Machine-learning estimates, not calculations

| crystal | method | work of separation [J/m²] |
|---|---|---|
| Fe(110) (Im-3m)/ScGe2(021) (Cmcm) stack | ML-predicted r2SCAN+rVV10 | 3.16 |
| PdGe(011) (Pnma)/NiB(010) (Cmcm) stack | ML-predicted r2SCAN+rVV10 | 2.01 |